Neural-network predictions for known or invented materials:

Calculations on hexagonal Cs4Sb2O7 (space group P63/mmc) with ML-r²SCAN+SOC yield a conduction-band spin splitting of 0 meV. With ML-r²SCAN, we obtain for Y3PdNi2Zn3 (space group P-62m) a hyperbolic bandwidth of 0.00 eV. Calculations on CaAuGa (space group P-6m2) with ML-r²SCAN yield a dip reflectance of 51 %. Calculations on tetragonal ZrTi3Ge2 (space group I4mm) with ML-r²SCAN yield a lateral contraction ratio ν of 0.27. Calculations on tetragonal K2Ca2SbAs (space group P4mm) with ML-r²SCAN+SOC yield a valence-band spin-splitting energy of 0.0 meV. With ML-r²SCAN+rVV10, we obtain for monoclinic CuHgAlTe3 (space group Cm) a Debye temperature from the mean phonon frequency of 256 K. Calculations on tetragonal Ga5Au4Ca (space group P4/mmm) with ML-r²SCAN (remark: probably metallic, and in good metals electrons carry most of the heat) yield a minimum lattice thermal conductivity κ_min of 0.44 W/(m K). With ML-r²SCAN+rVV10, we obtain for monoclinic YSiCo2Se5 (space group P21) a cell volume per atom of 21 Å³/atom. With ML-r²SCAN, we obtain for tetragonal BaMnAuGa2 (space group P4/nmm) a smallest eigenvalue of the unscreened plasma frequency tensor of 2.0 eV. With ML-r²SCAN+rVV10, we obtain for triclinic C6H7Cl2Br (space group P-1) a minimum lattice thermal conductivity κ_min of 0.66 W/(m K). Calculations on monoclinic Po3TeO6 (space group P21) with ML-r²SCAN+rVV10 shifted to the HSE06 gap yield a Vd of 12. With ML-r²SCAN, we obtain for monoclinic La2In2Ga (space group C2/m) an absorptive part ε2 of the interband dielectric function averaged from 800 to 2500 nm of 29. With ML-r²SCAN, we obtain for tetragonal Y2Zr2Ti2Ir3Pt3 (space group P4/mmm) a smallest eigenvalue of the unscreened plasma frequency tensor of 2.3 eV. Calculations on orthorhombic LiLaGe2 (space group Pnma) with ML-r²SCAN yield an Im ε_inter at ħω = 1 eV of 17. Calculations on trigonal MgSnTeO6 (space group P312) with ML-r²SCAN yield a lateral contraction ratio ν of 0.27. With ML-r²SCAN, we obtain for monoclinic zinc dichloride (space group C2/c) a largest phonon DOS gap of 36 cm⁻¹. Calculations on tetragonal UCoC2 (space group P4/nmm) with ML-r²SCAN yield a vl of 5.6 km s⁻¹. Calculations on triclinic C10Na12O14Y2 (space group P-1) with ML-r²SCAN+rVV10 yield a highest phonon frequency ω_max of 1893 cm⁻¹. Calculations on monoclinic Hf7V2Ga2Co2 (space group Pm) with ML-r²SCAN yield a mean-field critical temperature of 576 K. Calculations on CrGeTe3(0001) with a Mg(0001) overlayer with ML-r²SCAN+rVV10 yield an interfacial dipole of -0.8 eV. With ML-r²SCAN, we obtain for tetragonal TaNb2 (space group I4/mmm) a solar absorptivity of the opaque material of 31 %. With ML-r²SCAN, we obtain for tetragonal HfPdGa6 (space group P4/mmm) an Im ε_inter at ħω = 5 eV of 8.0. With ML-r²SCAN+rVV10, we obtain for trigonal SnTiTe3 (space group P-31m) a phonon contribution to the Helmholtz free energy (T = 50 K) of 19 meV/atom. With ML-r²SCAN shifted to the HSE06 gap, we obtain for monoclinic InAu2(SO4)4 (space group C2/m) a photon energy hν at the 1 per micron onset of direct absorption of 2.1 eV.